Estimates, from a fitted model

For each compound: ML-estimated energy gap [eV]; ML-estimated Debye temperature [kelvins]; ML-estimated heat of formation [eV/atom]; ML-estimated volume per atom V₀ [Å³]; ML-estimated thermal conductivity [W/(m K)]
LiCoS2: 0.89 390 -0.88 15.66 5.6
SrPSe: 1.68 250 -1.44 26.3 1.63
CoKLiS2: 1.76 270 -1.11 20.6 2.16
CaSb4S7: 1.46 230 -0.62 24.3 1.03
Zn0.89Hg0.11Se: 1.92 250 -0.78 23.2 2.54
Cd0.3Mg0.7Te (space group F-43m): 2.72 180 -0.88 33.0 2.38
CeSn3GeTe6: 0.43 180 -0.57 31.3 0.55
BiS0.8Se0.2Cl: 1.73 160 -0.70 25.7 0.80
EuPSe4: 1.63 170 -0.93 27.0 1.47
Cr2SCl2: 2.03 240 -1.13 20.1 2.12
InCl3: 5.10 170 -1.40 26.5 1.69
Rb0.02Cs0.98Cd4In5Se12: 1.73 160 -0.74 29.4 0.95
NaTl3Se5: 1.15 130 -0.42 27.8 0.400
Pb0.91Ag0.09P: 0.55 190 -0.06 25.0 3.37
Nd2TiFeO6: 0.90 440 -3.21 12.08 2.26
Yb(YS2)3: 2.03 300 -2.36 23.3 1.85